Likewise, AgLiSe (I4/mmm) possesses an ML-estimated lattice constant a of 0.523 nm.